Approximate values from a learned model (not simulated directly)

formula & space group & system & method & remark & result \\
\hline
bcc Ta & - & dilute Rh impurity & ML-r2SCAN & - & heat of solution from its element -1.49 eV \\
glassy BaO-Li$_2$O-Sc$_2$O$_3$-Al$_2$O$_3$ (17.8 mol% Li$_2$O, 16.3 mol% Sc$_2$O$_3$ and 14.1 mol% Al$_2$O$_3$, balance BaO) & - & - & ML-r2SCAN & a learned potential made the glass & static dielectric constant 14.0 \\
ML arsenene/Tl(0001) interface & - & - & ML-r²SCAN+rVV10 with HSE06 band edges & this method failed a lab check & electron barrier 0.49 eV \\
RbLaSiTe$_4$ & No. 11 & - & ML-r²SCAN+rVV10 & - & shear modulus 9.6 GPa \\
Ti$_8$N$_7$ (titanium nitride) & No. 212 & - & ML-r2SCAN & - & estimated band gap 0.00 eV \\
BaCu(TeO$_3$)$_2$ & No. 13 & - & ML-r2SCAN & - & mean electron effective mass 16.1 electron masses \\
2L-Ga$_2$Te$_5$ & - & - & ML-r²SCAN+rVV10 & this method failed a lab check & work of separation 0.280 J/m² \\
Ag3SbTe4 & I-42m & neutral Te vacancy, Te-rich & ML-r²SCAN+rVV10 & - & formation energy 0.87 eV \\